Estimates, from a fitted model

Columns: ML-estimated E_g [electron-volts]; ML-estimated average atomic volume [Å^3]; ML-estimated melting temperature T_m [K]
CdTe0.02S0.98 (space group P63mc) | 2.36, 25.2, 1700
TlSc(SeO$_3$)$_2$ | 4.48, 16.41, 1100
BaIn$_2$As$_{0.2}$P$_{3.8}$O$_{14}$ | 4.12, 13.38, 1500
Ca2.96Gd1.04Bi3 | 0.24, 31.7, 1600
B5ClO7 | 7.31, 11.58, 870
KSn2Cl5 | 3.86, 28.4, 560
In$_{0.15}$Ga$_{0.85}$As | 1.19, 23.4, 1300
Al$_{1.74}$Ga$_{0.26}$O$_3$ | 8.07, 8.79, 2000
K2MnP4O12 | 5.34, 14.04, 1000
RbGdZnS$_3$ (space group Cmcm, No. 63) | 3.63, 25.6, 1500
K$_2$CdSi$_2$S$_6$ | 3.33, 25.0, 1000
CsZn4Bi5Te12 | 0.58, 33.2, 930
In$_{0.89}$Ni$_{0.11}$TaO$_4$ (space group P2/c, No. 13) | 4.50, 11.89, 2000
NaPrAs$_2$S$_6$ | 2.11, 23.1, 920
CsSc$_{0.6}$Al$_{0.4}$Se$_2$O$_6$ (space group Pnma, No. 62) | 5.12, 16.65, 1100
Sr2LaCa2H11 | 3.19, 13.31, 1200
Na$_{0.5}$Ag$_{0.5}$I | 3.25, 33.3, 690
BaAl$_4$S$_{0.03}$Se$_{6.97}$ | 3.39, 25.8, 1400
Cs2BeCl3.8Br0.2 (space group Pnma) | 7.41, 31.9, 760
KLi$_2$NP$_2$O$_8$ | 4.11, 12.80, 830
CuCo$_4$GaS$_{6.4}$O$_{1.6}$ | 0.56, 14.61, 1400
Pr$_3$FeSiP$_3$O$_{15}$ | 3.53, 12.58, 1600
La$_2$Rb$_4$C$_2$O | 1.28, 31.2, 990
PbO0.1S0.9 | 0.63, 25.6, 1200
Ca$_{1.8}$Eu$_{0.2}$CdP$_2$ | 1.56, 23.6, 1500
Ag4H6PtS6 | 1.85, 15.90, 710
Sn$_{0.11}$Ge$_{0.89}$Se | 1.07, 23.9, 780
CsHoTe$_2$ (space group R-3m, No. 166) | 2.37, 38.4, 1600
Mn$_{0.98}$Cu$_{2.05}$Sn$_{0.396}$Ge$_{0.594}$Se$_4$ | 1.35, 22.9, 1000
Ge0.2Te0.34Pb0.66Se0.8 | 0.49, 29.2, 940
Cs$_2$SnI$_{0.8}$Cl$_{5.2}$ | 3.18, 33.0, 760
La$_8$Sb$_2$S$_{14.25}$Se$_{0.75}$ | 2.09, 24.7, 1600